Formula, Symmetry, Theory, Remark, Pressure derivative of the band gap [meV/GPa]
Cu2MnSnSe2S2, C2, ML-r²SCAN, -, 31
Cs2CO3 (cesium carbonate), P21/c, ML-r²SCAN, -, 189
CsB4PO9, P422, ML-r²SCAN, -, 135
SrPdO3, P63cm, ML-r²SCAN, -, -2
Nd3Si2S8Br, C2/c, ML-r²SCAN, 4f levels left out, 0
Mn2Pt3F10, P-3, ML-r²SCAN, -, -1
B8O, P21/m, ML-r²SCAN, -, 5
Ga2SbAl12S24, Imm2, ML-r²SCAN, -, 0
Ge18H12ICu2N4O2, Ama2, ML-r2SCAN+rVV10, -, -54
TlHfF6, Immm, ML-r2SCAN+U, -, -67
MgTiMoO6, P-31c, ML-r²SCAN, -, 3
Li6ZnCd3Br8Cl6, C2/c, ML-r²SCAN, -, 42
Ba2Zn2(SO4)2(TeO3), P21/c, ML-r²SCAN, -, 20
Rb3Co(CN)6, P21/c, ML-r²SCAN, -, 36
Y4(Pt4O10)(SeO4)4, P-1, ML-r²SCAN, -, 28
K2Ni(BrO3)4, Cc, ML-r2SCAN+U, -, -25
ZnAl4F12, C2/m, ML-r2SCAN+U, -, 18
NiMoN2, P63/mmc, ML-r²SCAN, -, -2
NdCrS3, Pnma, ML-r²SCAN, 4f levels left out, -11
Al2SbAs, P-4m2, ML-r2SCAN+rVV10, -, -6
MgZn2O3, Imm2, ML-r2SCAN+U, -, 18
C16H24MgN2O8, P-1, ML-r2SCAN+rVV10, -, -68
As2Zr3O9(WO3), P63, ML-r²SCAN, -, -11
TeSO6, Pmm2, ML-r2SCAN+rVV10, -, 68